Machine-learning estimates, not calculations

compound  space group  case  functional  result
Ge  -  0 state of Ta atom at an interstitial site, diamond-cubic  ML-estimated r2SCAN  diffusion barrier 1.78 eV
SiC  F-43m  Y migration by the vacancy mechanism, 3C, on Si's site, paired with a vacancy of Si, charge +1  estimated r2SCAN  long-range migration barrier 6.17 eV
ZnS  F-43m  interstitial ruthenium diffusion, zinc-blende, charge 0  surrogate HSE06  migration enthalpy 1.04 eV